compound, symmetry, method, total DOS at the Fermi energy calculated with SOC [per eV per atom]
ZrPt2Si2, P4/nmm, ML-r2SCAN meta-GGA, 0.274
SrLaSn3, I4mm, ML-r2SCAN meta-GGA, 0.496
BTe2, Cmcm, ML-r2SCAN+rVV10, 0.258
Mg4Mn2InBi4, Cmmm, ML-r2SCAN+rVV10, 0.291